Estimates for ideal, clean interfaces

We ran ML-estimated r2SCAN+rVV10 on the P-42_1c Pd4Se(001)/P-31m PbSb2O6(10-12) interface (remark: this method failed a lab check: work of separation) and found that its ideal work of separation (W_sep) is 1.7 J m⁻².